# Machine-learning estimates for real and hypothetical materials (not simulated directly)

ML-r²SCAN+rVV10 with HSE06 band edges run on tetragonal AgGaS2(101)/cubic Si(100) heterostructure finished: conduction-band offset (film minus the substrate) = 0.25 eV
ML-r²SCAN run on Ni14PtZn (Amm2) finished: estimated band gap with SOC = 0.00 eV
ML-r²SCAN + spin-orbit coupling run on orthorhombic ordered NbOI0.5Cl0.5 (No. 44) finished: band gap Eg including spin-orbit coupling (r2SCAN) = 0.52 eV
ML-r²SCAN run on V2Hf2O9 (P3), neutral O vacancy, O-rich finished: energy of formation with atoms fixed at their unrelaxed positions = 4.70 eV
ML-HSE06 run on orthorhombic K2Se3 (No. 64), Mn substitutional on K (remark: further charges may be stable) finished: donor ionization energy (0/+1) = 0.69 eV
ML-r²SCAN run on Ra3La2MoO9 (P-3m1) finished: hole effective mass in the ab plane = 2.06 mₑ
ML-r²SCAN run on rhombohedral LaEu2P3 (No. 166) finished: max. atomic moment = 6.6 μB
ML-r²SCAN+rVV10 and r²SCAN run on AgInSiSe4 (I-4) finished: largest effective e31 of a substrate-clamped film = 0.249 C/m2
ML-r²SCAN run on Li2Cu2TlSe4 (C2/m) finished: saturation magnetic polarisation Js = 0.018 T
ML-r²SCAN run on monoclinic Y4Cu5Ga (No. 12) finished: R at λ = 650 nm = 64.5 %
ML-r²SCAN run on monoclinic ZnAg(SeO3)2 (No. 15) finished: modulus of elasticity in tension = 41.2 GPa
ML-r²SCAN shifted to the HSE06 gap run on Ni2Pt3O8 (I4/mcm) finished: real part of the refractive index for E ∥ c at 589 nm = 2.68
ML-r²SCAN run on hexagonal La2Au3Pd (No. 191) finished: ρ = 11.4 g cm⁻³
ML-r²SCAN with HSE06 band edges run on Ba2Li8TcAsN8 (P21/m), interstitial N (remark: further charges may be stable) finished: (−1/0) acceptor level below the conduction band = 1.16 eV
ML-r²SCAN run on Mg2Pd3P (I4/m) finished: max. plasma freq. = 4.65 eV
ML-r²SCAN run on monoclinic NiCrSe2 (No. 10) finished: negative ratio of transverse to axial strain = 0.260